Surrogate-model predictions

## Pt(001) in contact with Co2Si-structured Ni2Si(100)
ML-estimated r²SCAN+rVV10 results
remark: this method has passed no lab check, and failed one on pairs that react
interface separation energy: 4.13 J/m²

## C2/m Nb6C5(11-1) on Fm-3m Pb(111)
ML-estimated r²SCAN+rVV10 results
work of separation per unit area: 2.07 J/m²

## cubic YZn(100)/L10 NbIr(100) stack
ML-estimated r²SCAN+rVV10 results
work of separation per unit area: 4.28 J/m²

## cubic TiN(100)/tetragonal FeGa3(001) stack
ML-estimated r²SCAN+rVV10 results
remark: this method failed a lab check: work of separation
work of separation per unit area: 1.45 J/m²

## orthorhombic SrSn(001)/hexagonal Ti2InN(0001) stack
ML-estimated r²SCAN+rVV10 results
work of separation per unit area: 2.1 J/m²

## I4/mmm Hf3Te2(001) on P-421m AgYTe2(001)
ML-estimated r²SCAN+rVV10 results
remark: this method failed a lab check: work of separation
work of separation per unit area: 0.34 J/m²

## cubic GaSb(100)/cubic HfPdSn(100) stack
ML-estimated r²SCAN+rVV10 results
work of separation per unit area: 2.57 J/m²

## fcc Pt(100)/tetragonal TiAlN2(001) [rock salt (100)] stack
ML-estimated r²SCAN+rVV10 results
work of separation per unit area: 3.93 J/m²

## rhombohedral PdCoO2(0001)/hexagonal Pd2Ge(10-10) stack
ML-estimated r²SCAN+rVV10 results
work of separation per unit area: 3.96 J/m²

## cubic LaZn(110)/cubic LaAlO3(110) stack
ML-estimated r²SCAN+rVV10 results
remark: this method failed a lab check: work of separation
work of separation per unit area: 2.19 J/m²

## cubic HfW2(100)/cubic PdCu3(110) stack
ML-estimated r²SCAN+rVV10 results
work of separation per unit area: 4.45 J/m²

## tetragonal HgCdTe2(001) [zincblende (100)]/monoclinic Al2O3(100) stack
ML-estimated r²SCAN+rVV10 results
work of separation per unit area: 0.28 J/m²

## hexagonal Nb5N6(0001)/trigonal TiTe2(0001) stack
ML-estimated r²SCAN+rVV10 results
work of separation per unit area: 1.79 J/m²

## Pm-3m HfRu(111) on P6422 TaSi2(10-10)
ML-estimated r²SCAN+rVV10 results
work of separation per unit area: 4.75 J/m²

## hexagonal Mg(0001)/B2 HoRh(111) stack
ML-estimated r²SCAN+rVV10 results
work of separation per unit area: 2.28 J/m²

## cubic TiN(100)/1T-PtTe2(0001) stack
ML-estimated r²SCAN+rVV10 results
work of separation per unit area: 0.77 J/m²